# Output of a DFT surrogate for real and hypothetical materials

Q: What does ML-r²SCAN give for ScAg2Hf [Fm-3m]?
A: The ρ(300 K) is 26.7 μΩ-cm.

Q: What does ML-GGA-PBEsol give for Ti10SiBi6B [P-1]?
A: The shear modulus is 55 GPa.

Task: estimate the ML-HSE06 + spin-orbit coupling result for the ZnS0.1875Te0.8125–In0.625Al0.375As heterointerface (substrate: In0.375Ga0.625As(001)) (remark: this method failed a lab check).
Answer: valence band offset ΔEv (positive if lower in the second layer) 0.08 eV

Task: estimate the ML-r2SCAN+D3 result for Ge47S45Si8 glass (remark: a learned potential made the glass).
Answer: ΔEf -0.19 eV atom⁻¹

Task: estimate the ML model of a dielectric-dependent hybrid + spin-orbit coupling result for the β-Al0.25In0.25Ga1.5O3–β-Al1.5Ga0.5O3 heterointerface (substrate: β-Al0.5In0.25Ga1.25O3(001)) (remark: this method failed a lab check).
Answer: conduction band offset ΔEc (positive if lower in the first layer) 1.21 eV

Q: What does ML-r²SCAN give for Mg3Ir2Al [Fd-3m]?
A: The shear modulus is 62 GPa.

Task: estimate the ML-r2SCAN+rVV10 result for the neutral v_C defect in C34H18O20Zn5 [P-1] (C-rich limit).
Answer: formation energy E_f 0.31 eV

Q: What does ML-r²SCAN give for HfNiGe2 [P4/nmm]?
A: The intraband plasma frequency is 4.35 eV.

Task: estimate the ML-r2SCAN+rVV10 result for CsTbSiS4 [P212121] (for T = 300 K).
Answer: κ_lat without phonon-isotope scattering 1.03 W/(m K)

Q: What does ML-r2SCAN+rVV10 give for amorphous In43Zn24Mg17Sn16 oxide (remark: a learned potential made the glass)?
A: The mass density ρm is 6.11 g/cm³.

Task: estimate the ML-r2SCAN+rVV10 result for Ge13S41Si27Te19 glass (remark: a learned potential made the glass).
Answer: energy of formation -0.36 eV atom⁻¹

Task: estimate the ML-r²SCAN result for the (100) Fe2UO6 surface [P42/mnm].
Answer: ionisation energy 7.06 eV

Q: What does ML-r2SCAN with HSE06's shift give for Ge45Se22Te33 glass (remark: a learned potential made the glass; this method failed a lab check)?
A: The estimated optical band gap (Tauc) is 0.54 eV.

Task: estimate the ML-r²SCAN result for Ca2Au3Ga4Al [Pmn21].
Answer: enthalpy of formation -0.60 eV atom⁻¹

Q: What does an ML model of the study of a defect (r2SCAN, against HSE06's band edges) give for the Co_i defect in ordered Ga0.75Al0.25P [I-42m] (remark: further charges may be stable)?
A: The defect formation enthalpy at mid-gap EF under the growth conditions most favourable to the defect is 2.45 eV.

Q: What does ML-r²SCAN give for Ti4Co2In5 [P2/m]?
A: The estimated band-gap energy is 0.00 eV.

Task: estimate the ML-r²SCAN result for the (010) Gd2Mn2GaW2O16 surface [P-1].
Answer: ionisation energy 6.73 eV

Q: What does ML-r²SCAN give for Sc in the Cu matrix (T = 800 K)?
A: The GB segregation free energy is -0.79 eV.

Task: estimate the ML-r²SCAN result for B33Fe29P4Zr34 glass (remark: a learned potential made the glass).
Answer: energy of formation -0.31 eV atom⁻¹

Task: estimate the ML-r²SCAN result for CaAlCuSeS2 [Pmc21] (remark: without LO-TO splitting).
Answer: highest-frequency Γ mode without LO–TO splitting 456 cm^-1

Task: estimate the ML-r2SCAN+rVV10 result for Ba0.52Zr0.48O1.48 glass (remark: a learned potential made the glass).
Answer: energy of formation -3.43 eV atom⁻¹

Task: estimate the ML-r2SCAN+rVV10 with HSE06 band edges result for an Al(100) (Fm-3m) contact to Cu2HgSiS4(010) (Pmn21) (remark: this method failed a lab check).
Answer: n-type Schottky barrier height 0.28 eV

Task: estimate the ML-r2SCAN+rVV10 with HSE06 band edges result for Fd-3m PrPt2(110) on P63/mmc Sc2O2S(0001) (remark: this method failed a lab check; 4f levels left out).
Answer: n-type Schottky barrier height 0.87 eV

Task: estimate the ML-r²SCAN result for the (110) surface of SbSiO3 [P21/c].
Answer: ionisation energy 5.66 eV